Estimates, from a fitted model

compound | ML-estimated phonon thermal conductivity [W/m·K]
CrSiRu2, 9
Ni0.01Co0.99P (space group Pnma), 11
AlGaCdSe4, 3.6
Mn4Te12Pb, 1.0
Ce0.0712La0.8188Fe4Sb12.02, 1.4
Ba3GaSb3, 0.8
SrSn2P2, 3.8
Er3InS6, 2.3